A fitted model's guesses (not first-principles results)

Crystal, Space group, Case, Theory, Remark, ε(1+/0) − Ev [eV]
LaY₇O₁₂, "C2/c, no. 15", Ti-for-Y substitution (Ti(Y)), ML-DD-RSH-CAM, further charges may be stable, 4.41